# ML estimates for possibly hypothetical materials (not first-principles results)

When In0.375Al0.625P0.9375Sb0.0625/GaAs0.3125P0.6875 on AlAs0.6875P0.3125(001) is calculated with ML-HSE06 with spin–orbit coupling (remark: this method failed a lab check), the valence band offset E_v(In0.375Al0.625P0.9375Sb0.0625) − E_v(GaAs0.3125P0.6875) is -0.26 eV.